Surrogate-model predictions

ML-r2SCAN+U run on K₃Tl₃Ru₄WO₁₈ (#2), T = 300 K finished: phonon thermal conductivity of the isotopically pure crystal = 0.8 W m-1 K-1
ML-r2SCAN+rVV10 run on SnAs₄S₇ (#11), T = 300 K finished: phonon thermal conductivity of the isotopically pure crystal = 1.1 W m-1 K-1
ML-r²SCAN run on LaPO₄ (#63), T = 300 K finished: phonon thermal conductivity of the isotopically pure crystal = 4 W m-1 K-1
ML-r²SCAN run on Cs₂Li₂PbO₄ (#119), T = 300 K finished: phonon thermal conductivity of the isotopically pure crystal = 1.3 W m-1 K-1
ML-r2SCAN+rVV10 run on LiScGeS₄ (#91) finished: directionally averaged lattice thermal conductivity κl at 300 K for a monoisotopic composition (Peierls–Boltzmann equation, r2SCAN) = 4 W m-1 K-1
ML-r2SCAN+rVV10 run on Mg₃CdTeSe₃ (#147) finished: directionally averaged lattice thermal conductivity κl at 300 K for a monoisotopic composition (Peierls–Boltzmann equation, r2SCAN) = 3 W m-1 K-1
ML-r²SCAN run on SrSiTeO₆ (#149), T = 300 K finished: phonon thermal conductivity of the isotopically pure crystal = 11 W m-1 K-1
ML-r²SCAN run on Hf₄Mg₆ZrTiN₁₂ (#6), T = 300 K finished: phonon thermal conductivity of the isotopically pure crystal = 11 W m-1 K-1
ML-r2SCAN+rVV10 run on AgGaTeS (Cc), at 300 K finished: phonon thermal conductivity of the isotopically pure crystal = 0.9 W m-1 K-1
ML-r²SCAN run on SrEu₂F₆ (#38), T = 300 K finished: phonon thermal conductivity of the isotopically pure crystal = 2.9 W m-1 K-1
ML-r2SCAN+rVV10 run on CsHoHgTe₃ (#63), T = 300 K finished: phonon thermal conductivity of the isotopically pure crystal = 0.8 W m-1 K-1
ML-r²SCAN run on YSc₇Mo₂N₁₂ (#31), T = 300 K finished: phonon thermal conductivity of the isotopically pure crystal = 7 W m-1 K-1
ML-r²SCAN run on MgP₂O₆ (#15) finished: directionally averaged lattice thermal conductivity κl at 300 K for a monoisotopic composition (Peierls–Boltzmann equation, r2SCAN) = 5 W m-1 K-1
ML-r2SCAN+U run on NaSc2Mn3Ni3O12 (P21/c), at 300 K finished: phonon thermal conductivity of the isotopically pure crystal = 5 W m-1 K-1
ML-r2SCAN+U run on V₂O₂BrCl (#25), T = 300 K finished: phonon thermal conductivity of the isotopically pure crystal = 11 W m-1 K-1
ML-r2SCAN+U run on FeBO₃ (#167), T = 300 K finished: phonon thermal conductivity of the isotopically pure crystal = 17 W m-1 K-1
ML-r2SCAN+rVV10 run on CsHg3Ba3GeY3Se12 (R3), temperature: 300 finished: directionally averaged lattice thermal conductivity κl at 300 K for a monoisotopic composition (Peierls–Boltzmann equation, r2SCAN) = 0.4 W m-1 K-1
ML-r2SCAN+rVV10 run on In₂AlAsP₂ (#9), temperature: 300 finished: directionally averaged lattice thermal conductivity κl at 300 K for a monoisotopic composition (Peierls–Boltzmann equation, r2SCAN) = 23 W m-1 K-1
ML-r²SCAN run on VO(NbO4) (Cc), at 300 K finished: phonon thermal conductivity of the isotopically pure crystal = 3 W m-1 K-1
ML-r2SCAN+U run on LaCrSeO₆ (#148), T = 300 K finished: phonon thermal conductivity of the isotopically pure crystal = 7 W m-1 K-1
ML-r2SCAN+rVV10 run on Ba₂YInO₅ (#36), T = 300 K finished: phonon thermal conductivity of the isotopically pure crystal = 3 W m-1 K-1
ML-r²SCAN run on BaAmKO₃ (#11), T = 300 K finished: phonon thermal conductivity of the isotopically pure crystal = 2.2 W m-1 K-1
ML-r2SCAN+rVV10 run on ScFeSbO₄ (#15) finished: directionally averaged lattice thermal conductivity κl at 300 K for a monoisotopic composition (Peierls–Boltzmann equation, r2SCAN) = 6 W m-1 K-1
ML-r²SCAN run on Sr2CuAlO3S (P4/nmm), at 300 K finished: phonon thermal conductivity of the isotopically pure crystal = 4 W m-1 K-1
ML-r²SCAN run on Bi₃Al₅O₁₂ (#230) finished: directionally averaged lattice thermal conductivity κl at 300 K for a monoisotopic composition (Peierls–Boltzmann equation, r2SCAN) = 2.2 W m-1 K-1
ML-r2SCAN+rVV10 run on Ho₂Se₂S (#164) finished: directionally averaged lattice thermal conductivity κl at 300 K for a monoisotopic composition (Peierls–Boltzmann equation, r2SCAN) = 4 W m-1 K-1
ML-r²SCAN run on Hf₃O₃N₂ (#36), T = 300 K finished: phonon thermal conductivity of the isotopically pure crystal = 13 W m-1 K-1
ML-r2SCAN+U run on AlVF₅ (#71), T = 300 K finished: phonon thermal conductivity of the isotopically pure crystal = 9 W m-1 K-1
ML-r²SCAN run on Tl3TaO4 (Imm2), at 300 K finished: phonon thermal conductivity of the isotopically pure crystal = 0.7 W m-1 K-1
ML-r²SCAN run on Cs₄ZnPdSbBi₃ (#38), temperature: 300 finished: directionally averaged lattice thermal conductivity κl at 300 K for a monoisotopic composition (Peierls–Boltzmann equation, r2SCAN) = 0.27 W m-1 K-1
ML-r2SCAN+rVV10 run on Ni₂CdSe₃ (#1) finished: directionally averaged lattice thermal conductivity κl at 300 K for a monoisotopic composition (Peierls–Boltzmann equation, r2SCAN) = 2.1 W m-1 K-1
ML-r²SCAN run on LaNdO₂Te (#107), temperature: 300 finished: directionally averaged lattice thermal conductivity κl at 300 K for a monoisotopic composition (Peierls–Boltzmann equation, r2SCAN) = 6 W m-1 K-1